Task: estimate the ML-r2SCAN result for FeNi2Pt2 (space group I4/mmm).
Answer: predicted band gap 0.00 eV

Task: estimate the ML-r2SCAN+rVV10 result for Ir (001)/ZrSi (210) (remark: this method failed a lab check).
Answer: work of separation 5.06 J/m²

Task: estimate the ML-r2SCAN+rVV10 result for orthorhombic YCuS2 (100) on orthorhombic CaBr2 (100) (remark: this method failed a lab check).
Answer: work of separation 0.53 J/m²

Q: What does ML-r2SCAN give for tetragonal ZrAsTe (space group I4/m, #87) (remark: without LO-TO splitting)?
A: The top optical phonon is 236 cm-1.